Example 2.3. Mn₀.₄Cd₀.₆Te has an ML-estimated fundamental band gap of 1.1 electron volts.
At room temperature the ML-estimated fundamental gap of PbFBr₀.₁₄Cl₀.₈₆ is approximately 5.15 electronvolts.
material=Ca₃.₄₇Ho₀.₅₃Bi₃, property=ML-estimated band gap, value=0.22 electronvolts
Quick answer: HgCdS₂ [P6₃mc] has a room-temperature ML-estimated band gap of 0.92 eV.
It is known that Eu₂GeCl₆ (space group P4/mnc) has an ML-estimated band gap energy of 3.0 eV.
We study Tm(AgS)₃, whose ML-estimated band gap energy is 1.17 eV.
% SnO₀.₉₉₈₈Br₀.₀₀₁₂: ML-estimated band gap = 0.92 eV
Recall: the ML-estimated E_g of NaYbZnS3 is 2.69 electron volts.
Furthermore, Pb₀.₂Ba₀.₈F₂ exhibits an ML-estimated band gap E_g of 8.51 electronvolts.
Room-temperature ML-estimated forbidden gap of Sr₂Ca(GaO₃)₂: 4.65 eV
Sr₃S₄ (RT): ML-estimated band gap = 3.3 eV
K₂SrSe₀.₀₅Nb₁.₉₅O₇ displays an ML-estimated energy gap of 3.41 electron volts.
The room-temperature ML-estimated band gap for Si₀.₉₂Ge₀.₀₈Ru is approximately 0.87 eV.
Rb₂Pd₃C₁₂S₆I₈ (RT): ML-estimated band gap E_g = 2.18 eV
In Ag2Hg0.4Cd0.6MoS4 the ML-estimated energy gap is 1.72 eV at room temperature.
In SeSn₀.₉₈Zr₀.₀₂, ML-estimated band-gap energy is 0.82 eV.